# Estimates from a network trained on simulations for possibly hypothetical materials (not simulated directly)

According to ML-DFT-r2SCAN, a BeSr gate electrode on a-Al2O3 (remark: a learned potential made the glass; this method failed a lab check) has an effective work function of 3.24 eV.
According to ML-r2SCAN+rVV10, a (0001)-oriented Bi7Zr10 surface (space group P-31m, #162) has a work function of 3.45 eV.